Estimated by a model fitted to DFT

InGaZnO₄ (indium gallium zinc oxide) (P2/m), Ga–Fe defect pair (Ga(Zn)–Fe(Zn)), an ordered alloy by ML-predicted HSE06 (remark: shallow levels aren't counted) => transition level above valence band (+2/+1) 1.76 eV
ZnO (zinc monoxide), Be–Cu defect pair (Beᵢ–Cu(Zn)) by surrogate HSE06 (remark: shallow levels aren't counted) => transition level above valence band (+2/+1) 1.31 eV
InP (indium monophosphide), interstitial vanadium adjacent to a S-for-P substitution by ML-estimated HSE06 (remark: shallow levels aren't counted) => transition level above valence band (+1/0) 1.21 eV
antiferrodistortive strontium titanium trioxide, vacancy–Fe defect pair (v(Sr)–Fe(Ti)) by ML-estimated HSE06 (remark: shallow levels aren't counted) => transition level above valence band (-2/-3) 1.02 eV
HfZrO4 (Pc), Cd on Zr's site next to F on O's site, an ordered alloy by surrogate HSE06 (remark: shallow levels aren't counted) => transition level above valence band (0/-1) 0.96 eV
Si (elemental silicon), Ni–N defect pair (Niᵢ–Nᵢ) by ML-estimated HSE06 (remark: shallow levels aren't counted) => transition level above valence band (+1/0) 0.5 eV
zircon-type hafnium(IV) silicate, Zr–Sr defect pair (Zr(Hf)–Sr(Hf)) by ML-predicted HSE06 (remark: shallow levels aren't counted) => transition level above valence band (+1/0) 0.34 eV
2H-moly disulfide, vacancy–Ca defect pair (v(Mo)–Ca(Mo)) by ML-estimated HSE06 (remark: shallow levels aren't counted) => transition level above valence band (-1/-2) 0.79 eV